ML-DFT-r2SCAN gives an isolated Mg impurity in Ag (Fm3̄m, cubic) a solution energy E_sol (elemental solute reference) of -0.55 eV.